# Properties predicted by machine learning for real and hypothetical materials

orthorhombic MnZnMoO4 (Imma)
functional: ML-r2SCAN+U
electron effective mass: 1.31 electron masses

TaSi2 in contact with SiGe(001)
functional: ML-r2SCAN with HSE06 band edges
remark: this method failed a lab check
electron barrier: 0.70 eV

YMg2Si4NiPt6 (Cmc21)
functional: ML-r²SCAN
predicted band gap: 0.00 eV

glassy Sn0.55Ge0.35Hf0.1O2
functional: ML-r2SCAN with HSE06's shift
remark: a learned potential made the glass; this method failed a lab check
predicted Tauc gap: 2.93 eV

CdAl2O4 (P2/m)
functional: ML-HSE06
static dielectric constant: 11.2

cubic NbAg3S4 (P-43m)
functional: ML-r2SCAN+rVV10
formation energy: -0.52 eV per atom

amorphous Al0.8P0.2O1.5 on monolayer MoSe2
functional: ML-r2SCAN with hybrid band edges
remark: a learned potential made the glass; this method failed a lab check
electron barrier: 1.99 eV

glassy La0.6Hf0.37Sc0.03O1.685
functional: ML-r2SCAN with HSE06's shift
remark: a learned potential made the glass; this method failed a lab check
predicted Tauc gap: 5.31 eV

monoclinic Tl2CeYS4 (P2/m)
functional: ML-r²SCAN
electronic permittivity by r2SCAN: 6.37

glassy Si0.63Zr0.32Ti0.05O2
functional: ML-r2SCAN+rVV10
remark: a learned potential made the glass
density: 3.19 g/cm³

triclinic Ca5Sn6Te4As10P10 (P-1)
functional: ML-r²SCAN
electronic permittivity by r2SCAN: 13.1

amorphous La53Ni47 oxide
functional: ML-r2SCAN+rVV10
remark: a learned potential made the glass
Young's modulus: 81 GPa

NbRu(101)/GaP(100) junction
functional: ML-r2SCAN+rVV10
remark: this method failed a lab check
work of separation: 3.12 J/m²

tetragonal NiAg2V4O12 (P4/nbm), neutral Ni monovacancy, Ni-rich
functional: ML-r²SCAN
formation energy: 4.31 eV

SrLiMn7Cl18 (P21/c), interstitial Sr
functional: ML-r2SCAN+rVV10 with HSE06 band edges
remark: further charges may be stable
transition level above valence band (+1/0): 3.21 eV

bilayer of MnO
functional: ML-r2SCAN+rVV10
remark: this method failed a lab check
work of separation: 0.434 J/m²